Estimates, from a fitted model

Columns: ML-estimated dielectric constant; ML-estimated highest zone-centre phonon frequency [cm⁻¹]; ML-estimated electronic permittivity
GdH5Se2O8: 7.7, 2124, 3.13
Mg₆PtO₈: 9, 642, 3.55
Yb₀.₉₈Ca₀.₀₂CuO₃: 29, 620, 10.0
Zn2Se3O8: 11, 817, 3.54
O₈Pb₂Sn₂Ti: 250, 770, 5.4
AlBSeO2: 5.4, 1562, 3.19
VGaS₄: 9, 484, 6.2
Zn5Ge3TeO14: 10, 873, 3.26
SrMn(AsO₄)₂: 10, 923, 3.74
Mg₀.₉Zn₀.₁P₂: 10, 479, 7.0
Ce₈Sb₂O₁₅: 20, 574, 4.43
Ag9As3Ga2FeSe13: 14, 278, 9.3